Estimated by a model fitted to DFT

ML-r²SCAN+rVV10 predicts that Fd-3m CoCr2O4(100) on Fd-3m ZnGa2O4(100) has an interface separation energy of 5.1 J/m2.